Estimates for ideal, clean interfaces

## LaPb₃(111) (Pm-3m)/LaSn₃(111) (Pm-3m)
estimated r2SCAN+rVV10 results
work of interfacial separation: 1.4 J m⁻²

## Ni₃Ge(100) (Pm-3m)/BaNiO₃(11-20) (P6₃/mmc)
estimated r2SCAN+rVV10 results
remark: this method failed a lab check: work of separation
work of interfacial separation: 2.1 J m⁻²

## NaF(100) (Fm-3m)/Ca₃GeO(121) (Imma)
estimated r2SCAN+rVV10 results
work of interfacial separation: 0.5 J m⁻²

## TiGa₃(112) (I4/mmm)/Ta₅N₆(10-10) (P6₃/mcm)
estimated r2SCAN+rVV10 results
work of interfacial separation: 3.6 J m⁻²

## NbN(100) (Fm-3m)/ScB₂(10-11) (P6/mmm)
estimated r2SCAN+rVV10 results
work of interfacial separation: 2.5 J m⁻²

## Pm-3m VRh3(111) on I4/mcm Hf2Si(001)
estimated r2SCAN+rVV10 results
work of interfacial separation: 4.9 J m⁻²

## RbYS₂(10-14) (R-3m)/LaLuO₃(111) (Pnma)
estimated r2SCAN+rVV10 results
work of interfacial separation: 1 J m⁻²

## In(101) (I4/mmm)/InGaP₂(100) (P-4m2) [zincblende (110)]
estimated r2SCAN+rVV10 results
remark: this method failed a lab check: work of separation
work of interfacial separation: 0.9 J m⁻²

## F-43m LiAlSi(110) on F-43m CdSe(110)
estimated r2SCAN+rVV10 results
work of interfacial separation: 1.4 J m⁻²

## Pd₃P₂S₈(0001) (P-3m1)/CrGeTe₃(0001) (R-3)
estimated r2SCAN+rVV10 results
work of interfacial separation: 0.2 J m⁻²

## Ni(001) on NiSi(111) (MnP structure)
estimated r2SCAN+rVV10 results
remark: this method has passed no lab check, and failed one on pairs that react
work of separation (WoS): 4.4 J m⁻²

## Im-3m Na(110) on Pnma PtSi(100)
estimated r2SCAN+rVV10 results
work of interfacial separation: 1.7 J m⁻²

## Nb₂Se₃(10-1) (P2₁/m)/CuInS₂(110) (I-42d)
estimated r2SCAN+rVV10 results
remark: this method failed a lab check: work of separation
work of interfacial separation: 0.4 J m⁻²

## V₅Si₃(110) (I4/mcm)/ScNi₂(100) (Fd-3m)
estimated r2SCAN+rVV10 results
work of interfacial separation: 4.5 J m⁻²

## CuAl₂(101) (I4/mcm)/LaCuO₂(01-12) (R-3m)
estimated r2SCAN+rVV10 results
remark: this method failed a lab check: work of separation
work of interfacial separation: 1.6 J m⁻²

## P63/mmc Tm(10-10) on Pm-3m TmTl(110)
estimated r2SCAN+rVV10 results
work of interfacial separation: 2.1 J m⁻²